Surrogate-model predictions

* Ti2GaN (0001) [P63/mmc]/Ir (111) [Fm-3m]: ML-estimated r2SCAN+rVV10 W_sep 6.41 J m⁻²